Calculated results with some random noise added

According to approximate HSE06, the Sn_Ga substitutional defect and the N vacancy side by side in wurtzite GaN has a +2/+1 level, VBM-referenced of 2.54 eV. According to approximate HSE06, the nearest-neighbour pair of a single F interstitial and B on the Si sublattice in 4H-SiC (remark: B_Si–F_i can rearrange into a lower defect; at or just beyond a band edge in HSE06) has a +1/0 level, VBM-referenced of 0.01 eV.